Estimates for ideal, clean interfaces

estimated r2SCAN+rVV10 gives Pd(001) on Pt-ended PtCoO₂(0001) (remark: this method has passed no lab check, and failed one on pairs that react) an interfacial work of separation of 4.78 J m-2.
estimated r2SCAN+rVV10 gives Zr₃Te(100) [I-4] deposited on MgMoN₂(10-12) [P6₃/mmc] (remark: this method failed a lab check: work of separation) an interfacial work of separation of 3.17 J m-2.
estimated r2SCAN+rVV10 predicts that Ag₃PO₄(100) [P-43n] deposited on Ag₂SO₄(011) [Fddd] has an interfacial work of separation of 0.85 J m-2.
estimated r2SCAN+rVV10 predicts that Cmcm NbB(010) on P41212 Ti5Si4(100) has an interfacial work of separation of 4.2 J m-2.
estimated r2SCAN+rVV10 predicts that Ta(110) [Im-3m] deposited on ScAl₃(110) [Pm-3m] has an interfacial work of separation of 3.52 J m-2.
estimated r2SCAN+rVV10 predicts that TaO₂(100) [P4₂/mnm] deposited on CaSnF₆(01-12) [R-3] (remark: this method failed a lab check: work of separation) has an interfacial work of separation of 1.25 J m-2.
estimated r2SCAN+rVV10 predicts that Rb₂Se(110) [Fm-3m] deposited on BaMgF₄(010) [Cmc2₁] has an interfacial work of separation of 0.59 J m-2.
estimated r2SCAN+rVV10 predicts that Y₃Ge₄(001) [Cmcm] deposited on MgAu(111) [Pm-3m] has an interfacial work of separation of 1.94 J m-2.
estimated r2SCAN+rVV10 predicts that PtSb(10-11) [P6₃/mmc] deposited on MgB₂(10-11) [P6/mmm] has an interfacial work of separation of 2.23 J m-2.
estimated r2SCAN+rVV10 gives Sr(0001) [P6₃/mmc] deposited on SrGeTeO₆(11-22) [P312] (remark: this method failed a lab check: work of separation) an interfacial work of separation of 2.52 J m-2.
estimated r2SCAN+rVV10 gives P63/mmc Nb4AlC3(0001) on P-3m1 TiS2(0001) (remark: this method failed a lab check: work of separation) an interfacial work of separation of 2.78 J m-2.
estimated r2SCAN+rVV10 predicts that HoAs(100) [Fm-3m] deposited on GaAs(100) [F-43m] (remark: this method failed a lab check: work of separation) has an interfacial work of separation of 1.23 J m-2.
estimated r2SCAN+rVV10 predicts that Ag(100) [Fm-3m] deposited on SrBi₂Ta₂O₉(100) [Cmc2₁] (remark: this method failed a lab check: work of separation) has an interfacial work of separation of 0.85 J m-2.
estimated r2SCAN+rVV10 predicts that FeCo(110) [Pm-3m] deposited on NdMg₂(100) [Fd-3m] has an interfacial work of separation of 2.89 J m-2.
estimated r2SCAN+rVV10 gives In₂Si₂O₇(110) [C2/m] deposited on AlO₂H(100) [Pnma] an interfacial work of separation of 0.69 J m-2.
estimated r2SCAN+rVV10 gives Ag(100) [Fm-3m] deposited on ScSb(100) [Fm-3m] an interfacial work of separation of 1.67 J m-2.
estimated r2SCAN+rVV10 gives Nb₅Se₄(100) [I4/m] deposited on Y₂BiO₂(103) [I4/mmm] an interfacial work of separation of 0.56 J m-2.
estimated r2SCAN+rVV10 predicts that RuGe(100) [P2₁3] deposited on Bi₂MgO₆(100) [P4₂/mnm] has an interfacial work of separation of 3.01 J m-2.
estimated r2SCAN+rVV10 gives Mo₅Si₃(110) [I4/mcm] deposited on W₂C(010) [Pbcn] an interfacial work of separation of 4.67 J m-2.
estimated r2SCAN+rVV10 predicts that Mo₃B₂(110) [P4/mbm] deposited on ZrW₂(110) [Fd-3m] has an interfacial work of separation of 6.12 J m-2.
estimated r2SCAN+rVV10 predicts that Gd₃GaO₆(110) [Cmc2₁] deposited on CaIn₂P₂(0001) [P6₃/mmc] has an interfacial work of separation of 0.83 J m-2.
estimated r2SCAN+rVV10 gives P-3m1 SnSe2(0001) on Fm-3m Li2O(111) an interfacial work of separation of 0.32 J m-2.
estimated r2SCAN+rVV10 gives Pd₃Sn(110) [Pm-3m] deposited on SrAu₂O₄(110) [I4₁/a] (remark: this method failed a lab check: work of separation) an interfacial work of separation of 2.42 J m-2.
estimated r2SCAN+rVV10 gives AlAs(100) [F-43m] deposited on InGaO₃(0001) [P6₃/mmc] an interfacial work of separation of 2.72 J m-2.
estimated r2SCAN+rVV10 predicts that SrMg₂As₂(0001) [P-3m1] deposited on Sr₃As₄(010) [Fdd2] has an interfacial work of separation of 0.67 J m-2.
estimated r2SCAN+rVV10 predicts that Pnma LaRhO3(100) on P-4m2 InGaSb2(100) [zincblende (110)] has an interfacial work of separation of 1.59 J m-2.
estimated r2SCAN+rVV10 gives Hf₃Al₃C₅(0001) [P6₃/mmc] deposited on InAs(110) [F-43m] (remark: this method failed a lab check: work of separation) an interfacial work of separation of 1.79 J m-2.
estimated r2SCAN+rVV10 gives Au(111) on TiSi-ended Ti5Si3(0001) (Mn5Si3 structure) (remark: this method has passed no lab check, and failed one on pairs that react) an interfacial work of separation of 2.58 J m-2.
estimated r2SCAN+rVV10 predicts that Au(111) on Li3PO4(010) (lithiophosphate structure) (remark: this method failed a lab check: a work of adhesion's change between two substrates) has an interfacial work of separation of 0.55 J m-2.
estimated r2SCAN+rVV10 gives Al(001) on TiSi(210) (remark: this method has passed no lab check, and failed one on pairs that react) an interfacial work of separation of 2.16 J m-2.
estimated r2SCAN+rVV10 predicts that P-3m1 BaMg2As2(0001) on Pm-3m Na3OCl(100) has an interfacial work of separation of 1.2 J m-2.
estimated r2SCAN+rVV10 gives ZrTe₅(010) [Cmcm] deposited on Si(111) [Fd-3m] (remark: this method failed a lab check: work of separation) an interfacial work of separation of 0.9 J m-2.